Surrogate-model predictions

Task: estimate the ML-predicted HSE06 hybrid DFT result for the complex formed by interstitial vanadium and a sodium dopant on a calcium site in cubic Ca1 F2 in Fm3̄m, No. 225 (remark: shallow levels aren't counted).
Answer: transition level above valence band (0/-1) 8.04 eV

Q: What does surrogate DFT-HSE06 give for C in an interstitial position paired with vanadium in an interstitial position in monoclinic hafnium dioxide?
A: The pairing energy (isolated defects minus complex) for C_i¹⁻ + vanadium_i¹⁺ -> (C_i-vanadium_i)⁰ is 2.05 eV.

Task: estimate the ML-predicted r2SCAN result for W(Al) diffusing via V(Al) carrying total charge -2 in θ-Al2O3.
Answer: hopping barrier for long-range diffusion 2.95 eV

Q: What does ML-predicted HSE06 give for the first-neighbour pair formed by the K interstitial and one C atom in place of a host Zr atom in monoclinic ZrO2 (remark: shallow levels aren't counted)?
A: The +1/-1 level, VBM-referenced is 3.91 eV.

Q: What does ML-predicted r2SCAN give for migration of interstitial selenium in In2O3 in Ia-3 (bixbyite, charge +4)?
A: The migration energy is 1.67 eV.

Q: What does ML-predicted HSE06 give for the Sr_Mg substitutional defect paired with the Ca_Mg substitutional defect at nearest-neighbour distance in rock-salt MgO (remark: shallow levels aren't counted)?
A: The position of the +1/0 level above the VBM is 0.24 eV.

Task: estimate the surrogate HSE06 result for substitutional Re on the Mo sublattice next to a Si atom occupying a Mo site in bulk 2H-MoS2.
Answer: energy released by the reaction Re_Mo(+1) + Si_Mo(-2) → Re_Mo–Si_Mo(-1) 0.84 eV

Task: estimate the ML-predicted HSE06 result for interstitial vanadium complexed with N on the O site in hexagonal lanthanum(III) oxide (remark: shallow levels aren't counted).
Answer: trap level E_t − E_v (5+/4+) 1.28 eV

Task: estimate the surrogate HSE06 result for an O atom occupying a C site next to a F interstitial in diamond (C) (remark: shallow levels aren't counted).
Answer: location of ε(0/-1) above the valence band edge 3.66 eV

Task: estimate the ML-estimated HSE06 result for the first-neighbour pair formed by Ti at a site normally held by Ga and the Sc-on-Ga substitution in wurtzite GaN in P63mc.
Answer: binding energy of the neutral pair 0.13 eV

Task: estimate the ML-estimated HSE06 result for the Bi_C-F_C complex in 4H-SiC.
Answer: charge-neutral pair binding energy 2.4 eV

Task: estimate the surrogate HSE06 result for Mg on Hf's site next to Re on Hf's site in Hf0.5Zr0.5O2 in hafnia's polar orthorhombic form, with Hf and Zr in alternate (001) planes.
Answer: binding energy (positive if they attract) (Mg_Hf(-2) + Re_Hf(-1) → Mg_Hf–Re_Hf(-3)) -0.17 eV

Task: estimate the estimated HSE06 result for a complex of Nb substituting for B and a N vacancy in h-BN in P63/mmc (remark: shallow levels aren't counted).
Answer: -1/-2 thermodynamic level (from VBM) 5.49 eV

Q: What does estimated r2SCAN give for Pd_int^0 in cuprite Cu2O?
A: The migration enthalpy is 0.59 eV.

Q: What does ML-estimated r2SCAN give for interstitial Si in the 0 charge state in TiO2 in P42/mnm (rutile)?
A: The rate-limiting migration barrier is 0.9 eV.

Q: What does surrogate r2SCAN give for the +2 state of Cu in interstitial configuration in orthorhombic Si2N2O?
A: The kinetic barrier to long-range diffusion is 0.46 eV.

Task: estimate the surrogate HSE06 result for interstitial Mo atoms in charge state +3 in Sc2O3 in Ia-3 (bixbyite).
Answer: rate-limiting migration barrier 2.27 eV

Q: What does ML-predicted HSE06 give for a nearest-neighbor pair of Cu on the In site and B substituting for In in zinc-blende InP (remark: shallow levels aren't counted)?
A: The -1/-2 ionization level above the VBM is 0.58 eV.

Q: What does ML-estimated HSE06 give for titanium substituting for silicon paired with a Zr_Si substitution in β-Si3N4 (remark: shallow levels aren't counted)?
A: The -1/-2 level below the conduction band minimum is 1.08 eV.

Task: estimate the ML-r2SCAN result for the 0 state of F on the Ge site paired with a Ge vacancy in germanium.
Answer: energy barrier for diffusion (excluding formation) 1.41 eV

Q: What does ML-predicted HSE06 give for a complex of an extra Li atom between lattice sites and Se substituting for Si at nearest-neighbour separation in c-Si (remark: shallow levels aren't counted)?
A: The ε(+1/0) above the valence band maximum is 1.09 eV.

Q: What does estimated HSE06 give for the B_Al-Cl_N pair in wurtzite AlN?
A: The complex binding energy, B_Al(0) + Cl_N(+1) → B_Al–Cl_N(+1) is 1.41 eV.

Task: estimate the ML-estimated HSE06 result for the As_Ge-Na_Ge complex in rutile GeO2.
Answer: binding energy (positive if they attract) (As_Ge(+1) + Na_Ge(0) → As_Ge–Na_Ge(+1)) 0.62 eV

Q: What does estimated HSE06 give for interstitial H beside substitutional Ga on the Si sublattice in ZrSiO4 in I41/amd (remark: shallow levels aren't counted)?
A: The transition level for 0/-2 relative to the VBM is 5.19 eV.

Q: What does surrogate HSE06 give for a complex of a Nb atom occupying a Ga site and substitutional Si on the Ga sublattice in zinc-blende GaP (remark: shallow levels aren't counted)?
A: The ε(+2/+1) − E_V is 0.73 eV.

Q: What does ML-HSE06 give for Ge on Y's site next to Mo on Y's site in cubic Y2O3 in Ia-3?
A: The Fermi-level-dependent binding energy at mid-gap is 0.27 eV.

Q: What does surrogate HSE06 give for Sc on Ga's site next to interstitial H in zinc-blende GaSb?
A: The E_B (neutral) is 0.22 eV.

Q: What does ML-predicted HSE06 give for Al at a site normally held by Zn and a single Zn atom replacing O side by side in wurtzite ZnO in P63mc?
A: The binding energy (positive if they attract) (Fermi level at mid-gap) is -1.06 eV.

Task: estimate the ML-estimated HSE06 result for Lu on Ga's site next to interstitial H in zinc-blende GaAs.
Answer: binding energy (positive if they attract) (Lu_Ga(0) + H_i(-1) → Lu_Ga–H_i(-1)) 0.34 eV

Task: estimate the ML-predicted DFT-HSE06 result for a complex of the vanadium interstitial and nitrogen replacing oxygen in alpha-quartz SiO2 (remark: shallow levels aren't counted).
Answer: trap level Et − Ev (−1/−2) 7.74 eV

Q: What does ML-predicted HSE06 give for Sc on Ga's site next to Sn on Ga's site in beta-Ga2O3?
A: The binding energy, neutral complex from neutral partners is 0 eV.

Q: What does ML-predicted r2SCAN give for Pt substituting C and migrating via a C vacancy in rock-salt TaC?
A: The diffusion barrier is 3.92 eV.